ML estimates for known or invented materials

Calculations on Cr4Nb2C3 [P4/mmm] with ML-r2SCAN, quasi-harmonic to first order yield an average linear CTE at 300 K (r2SCAN) of 6.0 ppm/K.
With ML-r²SCAN, we obtain for WTiAgO6 [C2/c] (temperature: 300) a directionally averaged lattice thermal conductivity κ_l at 300 K for a monoisotopic composition (Peierls–Boltzmann equation, r2SCAN) of 3.4 W m-1 K-1.
With ML-r²SCAN, we obtain for AuCu3 on Si (111) an interfacial energy of 0.66 J m-2.
Calculations on orthorhombic BiVO4 (001) deposited on AlGa3N4 (010) [wurtzite (11-20)] with ML-r2SCAN+rVV10 (remark: this method failed a lab check) yield an ideal work of separation (W_sep) of 1.71 J m-2.
Calculations on amorphous Ti51Si31Al18 oxide with an ML model of a learned potential yield a density of 3.21 g/cm^3.
With ML-r2SCAN+rVV10 with HSE06 band edges, we obtain for Br_{Te} in Ga2GeTe [I-42d] (at the chemical potential limit most favorable to the defect) (remark: further charges may be stable) a ΔH_f (E_F = E_VBM + E_g/2) of 1.02 eV.
With ML-r²SCAN, we obtain for Au3Zr8Y6C6 [R-3] an estimated energy band gap of 0.00 eV.
With ML-r²SCAN, we obtain for amorphous scandium silicon aluminum oxide (Si/(Sc+Si+Al) = 0.44, Al/(Sc+Si+Al) = 0.1) (remark: a learned potential made the glass) an estimated gap with tail states of 4.27 eV.